Surrogate-model predictions

Calculations on a hexagonal YSi2(10-10)/hexagonal Zr(10-11) junction with surrogate r2SCAN+rVV10 yield a work of separation of 3.68 J/m2. With surrogate r2SCAN+rVV10, we obtain for the interface between TiN(001) and Al-terminated LiAlO2(101) (remark: this method failed a lab check: a work of adhesion's change between two substrates) a work of separation of 1.24 J/m2. With surrogate r2SCAN+rVV10, we obtain for a cubic CsPbBr3(100)/rhombohedral KErS2(0001) junction a work of separation of 0.35 J/m2. With surrogate r2SCAN+rVV10, we obtain for Pnma Co2Si(001) on P-3m1 SrMg2N2(10-11) (remark: this method failed a lab check: work of separation) a work of separation of 1.52 J/m2. With surrogate r2SCAN+rVV10, we obtain for a cubic Pd3Sn(100)/B1 ErAs(100) junction a work of separation of 2.82 J/m2. Calculations on a cubic CdTe(100)/cubic BP(100) junction with surrogate r2SCAN+rVV10 yield a work of separation of 1.56 J/m2. With surrogate r2SCAN+rVV10, we obtain for Pm-3m SrTl(110) on F-43m BAs(110) (remark: this method failed a lab check: work of separation) a work of separation of 1.37 J/m2. Calculations on a tetragonal Y2BiO2(103)/B2 HoHg(100) junction with surrogate r2SCAN+rVV10 yield a work of separation of 1.96 J/m2.